These calculated values have been blurred a little, so none is exact

crystal & symmetry & case & method & remark & result \\
\hline
cuprite (Cu$_2$O) & - & Na atom occupying a Cu lattice site neighboring a Cu-site vacancy & approximate HSE06 hybrid DFT & the host may rearrange around v_Cu(0) & binding energy (positive if they attract) (between neutral defects) 0.53 eV \\
monoclinic ZrO$_2$ & #14 & Mg atom occupying a Zr lattice site neighboring a Sr atom occupying a Zr lattice site & approximate HSE06 hybrid DFT & the host may rearrange around Mg_Zr–Sr_Zr(-2) & binding energy (positive if they attract) (Mg_Zr(0) + Sr_Zr(-2) → Mg_Zr–Sr_Zr(-2)) 1.23 eV \\
4H-SiC & P63mc & B on Si's site next to Sc on Si's site & approximate HSE06 hybrid DFT & - & binding energy (positive if they attract) (B_Si(-1) + Sc_Si(0) → B_Si–Sc_Si(-1)) 0.77 eV \\
AlN & - & Ca atom occupying an Al lattice site neighboring H at an interstitial site & approximate HSE06 hybrid DFT & - & binding energy (positive if they attract) (Ca_Al(-1) + H_i(+1) → Ca_Al–H_i(0)) 1.79 eV \\
GaN & - & Al atom occupying a Ga lattice site neighboring a S atom occupying a N lattice site & approximate HSE06 hybrid DFT & - & binding energy (positive if they attract) (Al_Ga(0) + S_N(+1) → Al_Ga–S_N(+1)) -0.15 eV \\
monoclinic HfZrO$_4$ & #7 & N atom occupying an O lattice site neighboring a Sc atom occupying a Hf lattice site, an ordered alloy & approximate HSE06 hybrid DFT & - & binding energy (positive if they attract) (N_O(+1) + Sc_Hf(-1) → N_O–Sc_Hf(0)) 0.12 eV \\
monoclinic HfO$_2$ & #14 & Nb atom occupying a Hf lattice site neighboring N at an interstitial site & approximate HSE06 hybrid DFT & Nb_Hf–N_i can rearrange into a lower defect; N_i can rearrange into a lower defect & binding energy (positive if they attract) (Nb_Hf(+1) + N_i(+3) → Nb_Hf–N_i(+4)) 0.32 eV \\
Si & - & substitutional B neighboring substitutional Ge & approximate HSE06 hybrid DFT & - & binding energy (positive if they attract) (Fermi level at mid-gap) -0.25 eV \\
ZnO & - & Cl atom occupying an O lattice site neighboring a F atom occupying an O lattice site & approximate HSE06 hybrid DFT & - & binding energy (positive if they attract) (between neutral defects) -0.75 eV \\
InGaZnO4 & P2/m & Al on Zn's site next to Sn on Ga's site, an ordered alloy & approximate HSE06 hybrid DFT & - & binding energy (positive if they attract) (Al_Zn(+1) + Sn_Ga(+1) → Al_Zn–Sn_Ga(+2)) -0.11 eV \\
rutile GeO$_2$ & #136 & N atom occupying an O lattice site neighboring a Si atom occupying a Ge lattice site & approximate HSE06 hybrid DFT & N_O–Si_Ge(+5) may not be converged; N_O(+5) can rearrange into a lower defect; N_O(+5) may not be converged; the host may rearrange around N_O(+5) & binding energy (positive if they attract) (N_O(+5) + Si_Ge(0) → N_O–Si_Ge(+5)) 1.8 eV \\
alpha-quartz SiO$_2$ & #154 & B atom occupying a Si lattice site neighboring Cu at an interstitial site & approximate HSE06 hybrid DFT & the host may rearrange around B_Si–Cu_i(-2); the host may rearrange around Cu_i(-1) & binding energy (positive if they attract) (Fermi level at the conduction band's bottom) 0.35 eV \\
zinc-blende ZnS & F-43m & Ag on Zn's site next to interstitial H & approximate HSE06 hybrid DFT & - & binding energy (positive if they attract) (Ag_Zn(0) + H_i(+1) → Ag_Zn–H_i(+1)) 0.63 eV \\
rutile SnO$_2$ & #136 & Nb atom occupying a Sn lattice site neighboring a Sb atom occupying a Sn lattice site & approximate HSE06 hybrid DFT & - & binding energy (positive if they attract) (between neutral defects) -0.02 eV \\
beta-Si$_3$N$_4$ & - & C atom occupying a N lattice site neighboring an O atom occupying a N lattice site & approximate HSE06 hybrid DFT & - & binding energy (positive if they attract) (C_N(-1) + O_N(+1) → C_N–O_N(0)) 1.54 eV \\
θ-Al$_2$O$_3$ & - & Mg atom occupying an Al lattice site neighboring a Si atom occupying an Al lattice site & approximate HSE06 hybrid DFT & - & binding energy (positive if they attract) (Mg_Al(-1) + Si_Al(-1) → Mg_Al–Si_Al(-2)) -0.15 eV \\
2H-WSe$_2$ & - & Cl atom occupying a Se lattice site neighboring a P atom occupying a Se lattice site & approximate HSE06 hybrid DFT & - & binding energy (positive if they attract) (Fermi level at the conduction band's bottom) 0.3 eV \\
zinc-blende GaAs & F-43m & B on Ga's site next to Cu on Ga's site & approximate HSE06 hybrid DFT & - & binding energy (positive if they attract) (B_Ga(0) + Cu_Ga(0) → B_Ga–Cu_Ga(0)) 0.23 eV \\
InP & - & O atom occupying a P lattice site neighboring a P antisite on the In site & approximate HSE06 hybrid DFT & - & binding energy (positive if they attract) (O_P(+1) + P_In(0) → O_P–P_In(+1)) 2.15 eV \\
monoclinic Ga$_2$O$_3$ & - & Zn atom occupying a Ga lattice site neighboring an O-site vacancy & approximate HSE06 hybrid DFT & - & binding energy (positive if they attract) (Zn_Ga(-1) + v_O(0) → Zn_Ga–v_O(-1)) 0.89 eV \\
rutile TiO$_2$ & - & Mg atom occupying a Ti lattice site neighboring a Nb atom occupying a Ti lattice site & approximate HSE06 hybrid DFT & sensitive to the host's soft mode & binding energy (positive if they attract) (Mg_Ti(-2) + Nb_Ti(+1) → Mg_Ti–Nb_Ti(-1)) 0.31 eV \\
bixbyite In$_2$O$_3$ & - & C atom occupying an O lattice site neighboring a Ge atom occupying an In lattice site & approximate HSE06 hybrid DFT & the host may rearrange around C_O–Ge_In(+5); C_O–Ge_In(+5) may not be converged; the host may rearrange around C_O(+4) & binding energy (positive if they attract) (C_O(+4) + Ge_In(+1) → C_O–Ge_In(+5)) -0.22 eV \\
AlAs & - & Al-site vacancy neighboring H at an interstitial site & approximate HSE06 hybrid DFT & v_Al–H_i can rearrange into a lower defect; v_Al can rearrange into a lower defect & binding energy (positive if they attract) (Fermi level at the conduction band's bottom) 0.54 eV \\